Surrogate-model predictions

F-43m InAs(100) on Fm-3m MgO(100) was studied in estimated r2SCAN+rVV10, where its work per unit area to separate the interface into two free surfaces equals 0.6 J/m².
P63/mmc Zr(0001) on Cmcm Zr3AlN(001) was studied in estimated r2SCAN+rVV10, where its work per unit area to separate the interface into two free surfaces equals 3.7 J/m².
Within estimated r2SCAN+rVV10, LaOS(201) covered by PbSe(110) is found to have a work per unit area to separate the interface into two free surfaces of 0.7 J/m².
Within estimated r2SCAN+rVV10, BaAl2Te4(100) covered by triclinic HfZrO4(110) [baddeleyite (110)] is found to have a work per unit area to separate the interface into two free surfaces of 0.4 J/m².
Within estimated r2SCAN+rVV10, SmRh(100) covered by ZrTe(11-20) is found to have a work per unit area to separate the interface into two free surfaces of 2.8 J/m².
Within estimated r2SCAN+rVV10, I-42m NiSi3P4(100) on Fd-3m C(110) is found to have a work per unit area to separate the interface into two free surfaces of 2.9 J/m².
PbSe(100) covered by WC(10-10) was studied in estimated r2SCAN+rVV10 (remark: this method failed a lab check: work of separation), where its work per unit area to separate the interface into two free surfaces equals 1 J/m².
Cmcm CaAg(001) on Fd-3m NdPt2(110) was studied in estimated r2SCAN+rVV10, where its work per unit area to separate the interface into two free surfaces equals 2.4 J/m².